Machine-learning estimates, not calculations

Q: What does ML-predicted r2SCAN+rVV10 give for the GaSb(111)B/Ge$_{2}$Sb$_{2}$Te$_{5}$(0001) interface?
A: The work of separation is 0.47 J/m2.

Q: What does ML-predicted r2SCAN+rVV10 give for Fd-3m YIr2(110) on Fm-3m Rb2S(110) (remark: this method failed a lab check: work of separation)?
A: The work of separation is 1.31 J/m2.

Q: What does ML-predicted r2SCAN+rVV10 give for P63/m Nb3Te4(10-10) on Pnma Pd3B(001)?
A: The work of separation is 1.72 J/m2.

Q: What does ML-predicted r2SCAN+rVV10 give for the ScS(100)/ZnAs$_{2}$(100) interface (remark: this method failed a lab check: work of separation)?
A: The work of separation is 0.46 J/m2.

Task: estimate the ML-predicted r2SCAN+rVV10 result for the V(100)/KLaO$_{2}$(10-14) interface (remark: this method failed a lab check: work of separation).
Answer: work of separation 0.94 J/m2

Task: estimate the ML-predicted r2SCAN+rVV10 result for the NdMg$_{2}$(111)/Nb$_{3}$Ge(111) interface.
Answer: work of separation 2.72 J/m2

Task: estimate the ML-predicted r2SCAN+rVV10 result for the La$_{2}$O$_{2}$Se(01-11)/MgI$_{2}$(01-11) interface.
Answer: work of separation 0.88 J/m2

Task: estimate the ML-predicted r2SCAN+rVV10 result for the TiN(100)/InP(110) interface (remark: this method failed a lab check: work of separation).
Answer: work of separation 0.85 J/m2

Q: What does ML-predicted r2SCAN+rVV10 give for the tetragonal GeO$_{2}$(100)/Ba$_{2}$ZrO$_{4}$(001) interface?
A: The work of separation is 0.61 J/m2.

Q: What does ML-predicted r2SCAN+rVV10 give for BaSO$_{4}$(100) covered by Pt(001) (remark: this method failed a lab check: a work of adhesion's change between two substrates)?
A: The work of separation is 0.53 J/m2.

Q: What does ML-predicted r2SCAN+rVV10 give for the TiB$_{2}$(10-12)/Hf(10-11) interface?
A: The work of separation is 5.39 J/m2.

Q: What does ML-predicted r2SCAN+rVV10 give for the PdP$_{2}$O$_{6}$(010)/SrS(100) interface?
A: The work of separation is 0.73 J/m2.

Q: What does ML-predicted r2SCAN+rVV10 give for the NiS(10-11)/WC(10-11) interface?
A: The work of separation is 3.18 J/m2.

Task: estimate the ML-predicted r2SCAN+rVV10 result for the Fe(110)/PtSn(10-11) interface.
Answer: work of separation 3.21 J/m2

Task: estimate the ML-predicted r2SCAN+rVV10 result for SnO$_{2}$(110) covered by Y(0001) (remark: this method failed a lab check: a work of adhesion's change between two substrates).
Answer: work of separation 5.73 J/m2

Q: What does ML-predicted r2SCAN+rVV10 give for the V$_{2}$GaC(0001)/VH$_{2}$(110) interface?
A: The work of separation is 4.01 J/m2.

Task: estimate the ML-predicted r2SCAN+rVV10 result for the 4H SiC(0001)A/GaS(0001) interface.
Answer: work of separation 1.11 J/m2

Q: What does ML-predicted r2SCAN+rVV10 give for the Ni(111)/Ge(111) interface (remark: this method failed a lab check: work of separation)?
A: The work of separation is 2.8 J/m2.

Q: What does ML-predicted r2SCAN+rVV10 give for the Be(0001)/Co$_{2}$MnSn(110) interface?
A: The work of separation is 3.36 J/m2.

Q: What does ML-predicted r2SCAN+rVV10 give for the CuS(0001)/Bi$_{2}$Te$_{2}$Se(0001) interface (remark: this method failed a lab check: work of separation)?
A: The work of separation is 0.61 J/m2.

Task: estimate the ML-predicted r2SCAN+rVV10 result for the CoGa$_{3}$(111)/BaI$_{2}$(001) interface (remark: this method failed a lab check: work of separation).
Answer: work of separation 0.5 J/m2

Q: What does ML-predicted r2SCAN+rVV10 give for Ni$_{2}$Si(210) covered by Pt(111) (remark: this method has passed no lab check, and failed one on pairs that react)?
A: The work of separation is 4.21 J/m2.

Task: estimate the ML-predicted r2SCAN+rVV10 result for the YGa$_{2}$(11-20)/Au(100) interface.
Answer: work of separation 2.6 J/m2

Task: estimate the ML-predicted r2SCAN+rVV10 result for the TiRe(100)/Bi$_{2}$Te$_{3}$(0001) interface (remark: this method failed a lab check: work of separation).
Answer: work of separation 2.51 J/m2